ML estimates.

ML-DFT (r2SCAN) gives SiO2/HfO2 (amorphous, oxide dipole layer with Ra/Nd = 75/25) (remark: a learned potential made the glass; this method failed a lab check; the HfO2 is largely crystalline) a ΔV_T of -0.997 V.

ML-DFT (r2SCAN) gives SiO2/HfO2 (amorphous, oxide dipole layer with Po/Mg = 50/50) (remark: a learned potential made the glass; this method failed a lab check; the HfO2 is largely crystalline) a ΔV_T of -0.708 V.